Estimated by a model fitted to DFT

monoclinic HfO2 (P2_1/c), complex of a missing hafnium atom and an interstitial copper atom / ML-DFT-HSE06 (remark: shallow levels aren't counted) / (+2/+1) level relative to the valence band maximum: 0.94 eV
monoclinic Ga2O3, complex of substitutional arsenic on the oxygen site and substitutional boron on the gallium site / ML-DFT-HSE06 (remark: shallow levels aren't counted) / (+6/+5) level relative to the valence band maximum: 0.29 eV
alpha-quartz SiO2 (P3221), As on Si's site next to I on O's site / ML-DFT-HSE06 (remark: shallow levels aren't counted) / (+1/0) level relative to the valence band maximum: 3.01 eV
4H-CSi, complex of substitutional palladium on the carbon site and an interstitial fluorine atom / surrogate DFT-HSE06 (remark: shallow levels aren't counted) / (+3/+2) level relative to the valence band maximum: 0.03 eV